Approximate values: calculated results with some random noise added.

For the CaZnF4(001) (I4_1/a)/Si3Ge(110) (P-4m2) [diamond structure (100)] heterojunction, we find the approximate r2SCAN+rVV10 with HSE06 band edges conduction offset (film less substrate) to be 0.87 eV.
With exchange and correlation described by approximate r2SCAN+rVV10 with HSE06 band edges, the conduction offset (film less substrate) for the Mg3Sb2(0001) (P-3m1)/HfO2(111) (Fm-3m) heterojunction is -0.71 eV.
Estimated conduction offset (film less substrate) for the Bi2MoO6(100) (Pca2_1)/AlGaAs2(112) (P-4m2) [zincblende (110)] heterojunction (approximate r2SCAN+rVV10 with HSE06 band edges): about -1.38 eV.
Entry for the BaMg2As2(0001) (P-3m1)/Sb2S3(100) (Pnma) heterojunction: approximate r2SCAN+rVV10 with HSE06 band edges conduction offset (film less substrate) = 0.8 eV.
System: the Rb2Se(111) (Fm-3m)/Si(111) (Fd-3m) heterojunction; functional: approximate r2SCAN+rVV10 with HSE06 band edges; conduction offset (film less substrate): about 0.49 eV.
